Neural-network predictions for known or invented materials (not first-principles results).

- crystalline Mo3Ta on a-HfO2: ML-r2SCAN (remark: a learned potential made the glass) unrelaxed work of separation 2.77 J/m²